At the ML-r2SCAN level, C<sub>20</sub>H<sub>20</sub>CoN<sub>6</sub>O<sub>10</sub> (space group P-1, #2) (300 K) shows a median lifetime (heat carriers) of 4.5 ps. According to ML-r²SCAN+U, Mg<sub>4</sub>NiO<sub>6</sub> (space group R-3c, #167) (300 K) has a median lifetime (heat carriers) of 4.15 ps. According to ML-r2SCAN, CaMg<sub>4</sub>O<sub>5</sub> (space group C2/m, #12) (300 K) has a median lifetime (heat carriers) of 4.7 ps. At the ML-r2SCAN level, barium cerium silver sulfide (Ba2CeAg5S6) (space group C2/m) (at 300 kelvin) shows a median lifetime (heat carriers) of 5.2 ps. According to ML-r²SCAN+rVV10, K<sub>5</sub>LaBi<sub>4</sub>Te<sub>10</sub> (space group C2/m, #12) (300 K) has a median lifetime (heat carriers) of 10.2 ps. At the ML-r2SCAN level, Cd<sub>2</sub>AlSbO<sub>6</sub> (space group R3, #146) (300 K) shows a median lifetime (heat carriers) of 20.8 ps. According to ML-r²SCAN+rVV10, CsHoZnSe<sub>3</sub> (space group Cmcm, #63) (300 K) has a median lifetime (heat carriers) of 10.4 ps. At the ML-r2SCAN level, CrSb<sub>3</sub>Br<sub>9</sub>F<sub>3</sub> (space group P1, #1) (300 K) shows a median lifetime (heat carriers) of 4.6 ps. At the ML-r²SCAN+rVV10 level, Ca<sub>3</sub>SnO (space group Imma, #74) (300 K) shows a median lifetime (heat carriers) of 4.4 ps. At the ML-r²SCAN+rVV10 level, Ga<sub>2</sub>SnTe (space group I-42d, #122) (300 K) shows a median lifetime (heat carriers) of 67 ps. According to ML-r2SCAN, LiAcNpO<sub>5</sub> (space group C2/c, #15) (300 K) has a median lifetime (heat carriers) of 14.0 ps. At the ML-r2SCAN level, AgScTiS4 (space group Imma) (at 300 K) shows a median lifetime (heat carriers) of 9.5 ps.